Neural-network predictions (not simulated directly).

RbNaNpCl6 (0001) (space group P-31c)
functional: ML-r2SCAN
surface energy γ: 0.1 J/m2

amorphous Ge22Si17Se61
functional: ML-r2SCAN+D3
remark: a learned potential made the glass
predicted energy gap excluding band tails: 1.9 eV